# Output of a DFT surrogate (not simulated directly)

In0.6875Ga0.3125P/In0.875Ga0.125As0.125P0.875 on GaAs(110)
functional: ML-HSE06+SOC
remark: this method failed a lab check
ΔEv (In₀.₆₈₇₅Ga₀.₃₁₂₅P relative to In₀.₈₇₅Ga₀.₁₂₅As₀.₁₂₅P₀.₈₇₅): -0.18 eV

GaAs0.875P0.125/AlAs0.8125Sb0.1875 on GaAs(001)
functional: ML-HSE06+SOC
remark: this method failed a lab check
ΔEc (AlAs₀.₈₁₂₅Sb₀.₁₈₇₅ relative to GaAs₀.₈₇₅P₀.₁₂₅): -0.05 eV